Estimates, from a fitted model

# ML-estimated band gap E_g [eV]; ML-estimated heat of formation [eV per atom]; ML-estimated bulk modulus [GPa]; ML-estimated linear thermal expansion coefficient [ppm/K]
Eu0.5Dy1.5O3 = 4.0 -3.82 146 7.3
Tl₂SeBr₆ = 2.0 -0.54 19.3 35.7
yttrium(III) selenide (Y₂Se₃) = 2.2 -2.14 55 10.0
Y₂GdClO₄ = 5.3 -3.71 102 10.0
C2/c AgGa₃K₂S₆ = 2.7 -1.05 32.8 18.0
Al₀.₇₅CoO₃Y₀.₂₅ = 2.1 -2.44 237 7.8
K₃Ba₂NaSe₅ = 2.3 -1.60 25.0 24.7
K₀.₂₉Na₀.₇₁AsSe₂ = 1.9 -0.62 18.7 28.2
Sr₄GaAgSe₆ = 2.3 -1.66 47.3 14.4
GaAs0.98N0.02 = 1.3 -0.40 75 6.1
KAlSe2 = 3.5 -1.35 21.9 25.1
Y₂HgTe₄ = 0.73 -1.20 43.3 9.8
K₀.₈₅Na₀.₁₅S = 2.3 -1.12 20.6 31.3
Ca₃Zn₂(ClO₂)₂ = 4.2 -2.64 73 14.8
Rb₂Mo₂Se₂O₁₁ = 3.3 -1.70 33.5 25.8
TbEuV₂O₈ = 3.1 -3.12 124 4.0